Machine-learned estimates follow: all values approximate what the named method would give, and none is a calculation or measurement. Some random noise has been added.

This section concerns an extra Cr atom between lattice sites bound to the dopant-decorated vacancy S3V in diamond-cubic Ge (Fd-3m), whose attachment energy (one extra neutral interstitial joining a neutral cluster, positive if bound) in ML-DFT-HSE06 is 2.4 eV.
When Au at a substitutional site complexed with Pd at a substitutional site (Au_Ge–Pd_Ge) in Ge is treated with ML-DFT-HSE06, the pairing energy for neutral pair from neutral constituents (positive = bound) is about 0.0 eV.
Based on ML-DFT-r2SCAN, the relaxed separation work (lower of the values for leaving the impurity on the film or on the substrate) for Os(0001) on rutile-structured TiO2(100) with S at an areal density of 11.8 nm^-2 between them (remark: not checked against measurements) is estimated at 0.2 J m-2.
For the Ni interstitial bound to a vacant site bordered by one B in substitutional positions in diamond cubic Si, the trap binding energy (last interstitial only, all species neutral, positive if trapped) at the ML-DFT-HSE06 level of theory is about 3.6 eV.
Density functional theory with ML-DFT-HSE06 puts the E$_b$ (neutral defects, energy released on pairing) for a pair made of substitutional scandium on the germanium site and an interstitial silver atom in rutile GeO$_2$ at 3.4 eV.
With the ML-DFT-r2SCAN functional, the interface segregation energy (lowest-energy interface site minus semiconductor bulk site) for Se on the Si sublattice at the interface between amorphous Y2O3 and Si(100) (remark: an idealized interface; a learned potential made the glass) works out to about -0.8 eV.
With the ML-r2SCAN+rVV10 functional, the relaxed separation work for TiN(110) covered first with S at 1.11 monolayer coverage and then with Ag(001) (remark: this method has passed no lab check, and failed one on pairs that react) works out to 0.9 J m-2.
Here the relaxed work of separation (cost per unit area of detaching the film, with the impurity on the more favourable face) for the Ag(111)/WB(112) stack with Ti at an areal density of 3.5 nm^-2 between the layers (remark: this method has passed no lab check, and failed one on pairs that react) is given by ML-r2SCAN+rVV10 as 2.7 J m-2.
Note that the ML-DFT-HSE06 binding energy of the complex for neutral pair from neutral constituents (> 0 is attractive) for the complex formed by a vacant Al site and Al-site Cu in zinc-blende AlAs (F4̄3m) is 0.59 eV.
Going by ML-r2SCAN+rVV10, the impurity-modified work of separation for the Ag(111)/Mo-ended Mo2B(001) stack with 4.4 atoms/nm² of N between the layers (remark: this method has passed no lab check, and failed one on pairs that react) should be 2.0 J m-2.
Result for Sc5Si3 on Ge(100) with the Bi_Ge substitutional defect at the interface (remark: an idealized interface), ML-DFT-r2SCAN level, dopant segregation energy (positive if the dopant prefers the semiconductor interior to every interface site): -1.9 eV.
The table lists the ML-DFT-HSE06 association energy (neutral defects, positive = bound) for a Ni–Sr defect pair (Ni_Ge–Sr_Ge) in α-germanium as about 1.4 eV.
Evaluating the binding energy (positive if they attract) (between neutral defects) for interstitial Au next to interstitial Ru in diamond-cubic Ge (Fd-3m) with ML-DFT-HSE06 gives about 1.1 eV.
The ML-DFT-r2SCAN data give the minimum segregation energy (interface minus semiconductor interior, at the most favourable site) for one Al atom in an interstitial position at the amorphous Al0.6Ti0.4O1.7/Si(100) interface (remark: an idealized interface; a learned potential made the glass) as -3.19 eV.
Evaluating the total binding energy for a complex of one vacancy and two Se and two In on adjoining lattice sites in α-Ge (remark: all defects neutral) with ML-DFT-HSE06 gives 5.9 eV.
Density functional theory with ML-r2SCAN+rVV10 puts the work of adhesion (energy per area to part the interface into relaxed surfaces, leaving the impurity where the energy is lower) for Ni(001) bonded to CaF2(111) with 5.6e14 P atoms per square centimetre in between (remark: this method failed a lab check: a work of adhesion's change between two substrates) at about 0.41 J m-2.
For the 1NN complex of one Ta atom adsorbed on the sheet with a single O atom replacing S in MoS2 monolayer (remark: all defects neutral), the binding energy expected from ML-DFT-HSE06 is 1.32 eV.
